ML-r²SCAN gives monoclinic Ag3In2W2 (No. 12) an elastic stiffness C33 of 156 GPa. ML-r2SCAN+rVV10 predicts that trigonal NiGe2S3 (No. 143) has a calculated density of 4.23 g cm⁻³. ML-r2SCAN+rVV10 gives monoclinic TlBrCl2 (No. 12) a vibrational Helmholtz free energy at 1000 K of -508 meV atom⁻¹. ML-r2SCAN+rVV10 gives monoclinic Na2ZnSe2 (No. 3) (at 300 K) a κ-weighted median phonon speed of 1.74 km/s. ML-r²SCAN gives trigonal Mg3Pd2Zn2Al4 (No. 164) an imaginary part of the dielectric constant due to interband transitions at 1 eV of 38.2. ML-r²SCAN gives orthorhombic BaTb6InCoBi3 (No. 25) a cohesive energy E_c including the spin-orbit interaction of 3.97 eV atom⁻¹. ML-r²SCAN predicts that NaAg3Mn(CN)6 (P312) has an elastic stiffness C11 of 34 GPa. ML-r²SCAN predicts that orthorhombic niobium monoarsenide (No. 62) has a cohesive energy of the solid of 5.37 eV atom⁻¹. ML-r²SCAN gives monoclinic CuGaTeSe (No. 9) a Froehlich coupling parameter of the electron polaron of 0.094. ML-r²SCAN predicts that tetragonal Ir2ZnGa (No. 123) has a maximum integrated spin magnetization within an atomic sphere of 0.26 μB. ML-r²SCAN predicts that TaV2S4 (Immm) has an opaque-surface solar absorptance α_sol of 60.7 %. ML-r2SCAN+rVV10 shifted to the HSE06 gap gives triclinic C10H13FP6O3 (No. 2) an absorption coefficient at 589 nm from direct transitions of 0.0 per μm.